ML-r²SCAN gives Sr3AlGaAs4 (P2, #3) an effective mass of a hole (m*_h) of 0.56 m_0.
ML-r2SCAN, averaged at 300 K, over all directions predicts that CaIn2SnO6 (R3, #146) has a ⟨m_h*⟩ of 6.1 m_0.
ML-HSE06 with spin-orbit coupling where it matters, averaged at 300 K, over all directions gives KHgInSe3 (Cm, #8) an average hole effective mass (HSE06) of 0.70 m_0.
ML-r2SCAN+U gives MgMnF6 (P-31c, #163) an effective mass of a hole (m*_h) of 12.9 m_0.
ML-r2SCAN+rVV10 gives ordered InTe0.5Se2.5 (P21212, #18) an effective mass of a hole (m*_h) of 1.50 m_0.
ML-r2SCAN+rVV10, without spin-orbit coupling, averaged at 300 K, over all directions predicts that NaTlS3 (Cmc21, #36) has a ⟨m_h*⟩ of 1.16 m_0.
ML-r2SCAN+U gives CuNiPt2O6 (Pbcm, #57) an effective mass of a hole (m*_h) of 3.3 m_0.
ML-r²SCAN gives Rb2ClF (Fm-3m) an effective mass of a hole (m*_h) of 4.2 m_0.
ML-r2SCAN+rVV10 gives C6H4AgClO2 (P21/c, #14) an effective mass of a hole (m*_h) of 4.9 m_0.
ML-r²SCAN gives Ce3CrN6 (Cmc21, #36) an effective mass of a hole (m*_h) of 2.51 m_0.
ML-r²SCAN predicts that RuTaO3N (P21, #4) has an effective mass of a hole (m*_h) of 3.01 m_0.
ML-r2SCAN+rVV10 predicts that Cs3K3Zr3Ag4Se9S2 (C2/c) has an effective mass of a hole (m*_h) of 1.48 m_0.